Predictions of a model fitted to DFT (not simulated directly):

ML-r2SCAN meta-GGA run on tetragonal cobalt gallium nitride CoGa2N3 (112) (No. 115) finished: surface energy = 1.80 J/m²
ML-r2SCAN meta-GGA run on hexagonal ruthenium copper germanide Ru3Cu4Ge2 (11-21) (No. 189) finished: adsorption energy of N by r2SCAN = -0.61 eV
ML-r2SCAN+rVV10 run on Ni(111) on Al-ended Ti2AlC(0001) (211 MAX structure) (remark: this method failed a lab check) finished: work of separation = 4.23 J/m²
an ML model of a dielectric-dependent hybrid with spin–orbit coupling run on BaTiO3/Ca0.5Pb0.5Sn0.25Ti0.75O3 on NdGaO3(001) (remark: this method failed a lab check) finished: electron barrier from the first layer into the second = 0.26 eV